Estimated by a model fitted to DFT

| formula | functional | remark | result |
|---|---|---|---|
| Cr3C2(001)/Pt2Si3(10-10) stack | ML-estimated r2SCAN+rVV10 | - | work of separation (WoS) 3.39 J/m2 |
| zinc-blende BN(100)/IrF3(01-12) stack | ML-estimated r2SCAN+rVV10 | - | work of separation (WoS) 3.86 J/m2 |
| TiC(100)/Sn(110) stack | ML-estimated r2SCAN+rVV10 | - | work of separation (WoS) 1.47 J/m2 |
| La(111)/B-terminated aluminium diboride-structured ScB2(0001) | ML-estimated r2SCAN+rVV10 | this method has passed no lab check, and failed one on pairs that react | interfacial cleavage energy 4.64 J/m2 |
| Sn(101)/MoP2(111) stack | ML-estimated r2SCAN+rVV10 | - | work of separation (WoS) 1.54 J/m2 |
| P63/mmc Pt2B(10-10) on Fm-3m Co2MnSn(110) | ML-estimated r2SCAN+rVV10 | - | work of separation (WoS) 3.46 J/m2 |
| W2B(001)/Rh(110) stack | ML-estimated r2SCAN+rVV10 | - | work of separation (WoS) 5.88 J/m2 |
| TaN(11-20) (P-6m2)/Al6Ge5(10-11) stack | ML-estimated r2SCAN+rVV10 | this method failed a lab check: work of separation | work of separation (WoS) 3.25 J/m2 |
| Na(110)/CuAl2-structured Ta2Si(101) | ML-estimated r2SCAN+rVV10 | this method has passed no lab check, and failed one on pairs that react | interfacial cleavage energy 1.21 J/m2 |
| AgCoO2(10-10)/Ca2ZnN2(001) stack | ML-estimated r2SCAN+rVV10 | - | work of separation (WoS) 0.88 J/m2 |
| Ti2GaN(0001)/Li(110) stack | ML-estimated r2SCAN+rVV10 | - | work of separation (WoS) 2.25 J/m2 |
| TaB2(10-11)/Li3Sb(110) stack | ML-estimated r2SCAN+rVV10 | this method failed a lab check: work of separation | work of separation (WoS) 1.41 J/m2 |
| YbIn(111)/TiRu(100) stack | ML-estimated r2SCAN+rVV10 | - | work of separation (WoS) 3.45 J/m2 |
| CuGaO2(01-12)/SnF3(110) stack | ML-estimated r2SCAN+rVV10 | - | work of separation (WoS) 0.58 J/m2 |
| Pmmn TaNi3(010) on Fm-3m Ag(110) | ML-estimated r2SCAN+rVV10 | - | work of separation (WoS) 3.24 J/m2 |
| Fm-3m TaN(100) on Pm-3m MgAu(110) | ML-estimated r2SCAN+rVV10 | - | work of separation (WoS) 1.87 J/m2 |
| Co2B(101)/Zn(10-10) stack | ML-estimated r2SCAN+rVV10 | - | work of separation (WoS) 3.11 J/m2 |
| Sb(0001)/CaF2(110) stack | ML-estimated r2SCAN+rVV10 | this method failed a lab check: work of separation | work of separation (WoS) 0.26 J/m2 |
| tetragonal MoO2(100)/TaNi2(001) stack | ML-estimated r2SCAN+rVV10 | - | work of separation (WoS) 2.21 J/m2 |
| HfTe5(010)/Pt3Te4(0001) stack | ML-estimated r2SCAN+rVV10 | - | work of separation (WoS) 0.29 J/m2 |
| InAs(110)/trigonal SiO2(10-11) stack | ML-estimated r2SCAN+rVV10 | - | work of separation (WoS) 1.12 J/m2 |
| ScAl3(100)/LaCuO2(01-12) stack | ML-estimated r2SCAN+rVV10 | this method failed a lab check: work of separation | work of separation (WoS) 1.74 J/m2 |
| GaP(110)/ZnSnP2(110) stack | ML-estimated r2SCAN+rVV10 | - | work of separation (WoS) 1.96 J/m2 |
| ScSb(100)/ZnIn2Se4(100) stack | ML-estimated r2SCAN+rVV10 | this method failed a lab check: work of separation | work of separation (WoS) 0.45 J/m2 |
| Y6WO12(10-11)/CuAlS2(110) stack | ML-estimated r2SCAN+rVV10 | - | work of separation (WoS) 1.52 J/m2 |
| YCo5(10-10)/HfO2(010) (Pbca) stack | ML-estimated r2SCAN+rVV10 | this method failed a lab check: work of separation | work of separation (WoS) 1.76 J/m2 |
| NiGe(001)/Ni2Si(100) stack | ML-estimated r2SCAN+rVV10 | - | work of separation (WoS) 2.94 J/m2 |
| Im-3m Mo(110) on Pbcn MgNb2O6(100) | ML-estimated r2SCAN+rVV10 | this method failed a lab check: work of separation | work of separation (WoS) 1.14 J/m2 |
| YMg(110)/PbTi3O7(100) stack | ML-estimated r2SCAN+rVV10 | this method failed a lab check: work of separation | work of separation (WoS) 2.99 J/m2 |
| TaBO4(110)/SrTiO3(100) stack | ML-estimated r2SCAN+rVV10 | - | work of separation (WoS) 1.43 J/m2 |
| Os(10-10)/TaBO4(110) stack | ML-estimated r2SCAN+rVV10 | this method failed a lab check: work of separation | work of separation (WoS) 1.93 J/m2 |
| Pnnm NiSb2(010) on C2/m As2Te3(001) | ML-estimated r2SCAN+rVV10 | this method failed a lab check: work of separation | work of separation (WoS) 0.45 J/m2 |